# Neural-network predictions for known or invented materials (not calculations)

| Crystal | System | Method | Heat of solution ΔH_sol from the pure element [eV] |
|---|---|---|---|
| fcc Ag | W as a dilute alloying solute | ML-r2SCAN | 3.40 |